ML-r²SCAN+U predicts that Ni2ScNbO6 (P4/nmm) has a distance to the next valence band of its spin of 0.015 eV.